In place of calculations or measurements, all entries below give a machine-learned model's estimate of what the named method would yield. Some random noise has been added.

Evaluating the association energy (> 0 is attractive) for neutral defects for the complex formed by a nitrogen interstitial defect and a platinum interstitial defect in diamond-cubic Ge with ML-DFT-HSE06 gives about 2.07 eV.
Going by ML-DFT-r2SCAN, the interfacial segregation energy (energy at the preferred interface site, taking the semiconductor interior as zero) for interstitial Cu at the plane of contact between TiPt8 and Si(110) (remark: an idealized interface) should be about -1.1 eV.
Our ML-DFT-r2SCAN estimate of the separation energy per unit area (after relaxation, impurity kept on the side that minimizes the energy) for Ir(001) in contact with Y2O3(110) (bixbyite type) across an interface containing C at 0.20 monolayer coverage (remark: not checked against measurements) is 1.3 J/m².
Question: For Te on O's site next to interstitial Ti in theta-Al2O3 (C2/m), what is the binding energy (positive if they attract) (between neutral defects) in ML-DFT-HSE06? Answer: 0.2 eV.
Q: What is the ML-DFT-HSE06 total binding energy (fully separated minus clustered, neutral charge states throughout) for a dopant-vacancy complex of composition Te3GaV in Si? A: 10.0 eV.
We consider the first-neighbour pair formed by a vacancy left by a missing Mo atom and an empty Te lattice site in MoTe2 monolayer, for which the ML-DFT-HSE06 pair stabilization energy (energy saved by combining two neutral defects into a neutral complex) is 1.8 eV.
[ML-DFT-HSE06] The pair binding energy (neutral defects, positive means attraction) for a pair made of palladium at the germanium position and strontium at the germanium position (PdGe–SrGe) in zincblende Si₀.₅Ge₀.₅ (ordered alloy phase) is 1.4 eV.
Applied to C in an interstitial position neighboring an O vacancy in O1 Zn1, ML-DFT-HSE06 gives the binding energy of the complex (energy cost of separating the pair) for neutral pair from neutral constituents as 1.9 eV.
For the Pt(111)/SiO2(001) (α-cristobalite structure) stack with 0.20 ML of O between the layers (remark: this method failed a lab check: a work of adhesion's change between two substrates), the ML-r2SCAN+rVV10 relaxed separation energy per unit area is 1.74 J/m².
ML-DFT-r2SCAN puts the relaxed work of separation (impurity left on the energetically preferred surface) for the In(101)/Sr-ended SrVO3(001) (cubic perovskite type) interface with B at 8.2 atoms per nm² (remark: not checked against measurements) at 0.6 J/m².
In this work, the pairing energy (> 0 is attractive) for neutral pair from neutral constituents for interstitial Ag adjacent to interstitial Cu (Ag_i–Cu_i) in zinc-blende ZnSe (F-43m) at the ML-DFT-HSE06 level is 0.7 eV.
